Throughout this document, values are a machine-learned model's estimates of what the named functional would produce, not calculations or measurements. Some random noise has been added.

With exchange and correlation described by surrogate HSE06, the binding energy (energy released when two neutral defects form a neutral pair) for the first-neighbour pair formed by the Al_i defect and one Al atom in an interstitial position in silicon is about 1.15 eV.
System: one Pd atom in an interstitial position bound to the dopant-decorated vacancy SeV in silicon (remark: all defects neutral); functional: surrogate HSE06; incremental interstitial binding energy: about 3.8 eV.
Method: surrogate HSE06; property: pair dissociation energy (energy needed to split the neutral pair into isolated neutral defects); structure: the 1NN complex of a substitutional Sb atom with the vanadium interstitial in silicon; value: 0.34 eV.
The surrogate HSE06 number for the binding energy of one H atom in place of a host Si atom directly beside substitutional N on the Si site in SiGe, ordered as zinc blende (the real alloy is random) (remark: all defects neutral) is 1.27 eV.
When a vacancy decorated with three Bi on adjacent substitutional sites in germanium is treated with surrogate HSE06, the total binding energy (energy released on assembling the neutral cluster from isolated neutral defects) is about 4.99 eV.
[surrogate HSE06] The complex binding energy (sum of the two neutral formation energies minus that of the neutral pair) for the Co_Si substitutional defect and Cl occupying one Si site in adjacent positions in the Si (Fd-3m) lattice is about 1.91 eV.
Modelling an interstitial Hf atom held at a cluster of one Al substituted next to a vacancy in silicon with surrogate HSE06, one finds that the trap binding energy (last interstitial only, all species neutral, positive if trapped) is about 2.8 eV.
The table lists the surrogate HSE06 defect binding energy (pair and separate parts all uncharged, positive means bound) for one Sc atom in place of a host Ge atom in the first coordination shell of the Al-on-Si substitution in SiGe as about 0.6 eV.
With surrogate HSE06, the interstitial trapping energy (energy before capture minus energy after, neutral charge states throughout) for a complex of one vacancy and four B on adjoining lattice sites in Ge (Fd-3m) with a single Hf interstitial attached is 5.3 eV.
For the vacancy-centred P3SnV cluster in Ge (Fd-3m), surrogate HSE06 gives the total neutral-cluster binding energy as 4.6 eV.
